According to ML-rev-vdW-DF2, monoclinic Bi2CaS6Zr (P21/c, monoclinic) has an estimated Eg of 1.39 eV.
At the ML-r²SCAN+U level, tetragonal GaO6Ti3 (P4/mmm, tetragonal) shows an estimated Eg of 0.07 eV.
According to ML-DFT-r2SCAN, Hf3Rh2C2 (P-3m1) has an estimated Eg of 0.00 eV.
According to ML-DFT-r2SCAN, Cs12Ca3Mg3Ni4P7 (P4/nmm) has an estimated Eg of 0.00 eV.
At the ML-DFT-r2SCAN level, hexagonal Nd4NiO13Si3 (P63, hexagonal) (remark: 4f levels left out) shows an estimated Eg of 2.97 eV.
According to ML-DFT-r2SCAN, triclinic Bi14O24S (P1, triclinic) has an estimated Eg of 3.12 eV.
At the ML-DFT-r2SCAN level, tetragonal AuBeHf (P4/mmm, tetragonal) shows an estimated Eg of 0.00 eV.
According to ML-DFT-r2SCAN, monoclinic AlB6Ba6BiO18 (C2/m, monoclinic) has an estimated Eg of 4.24 eV.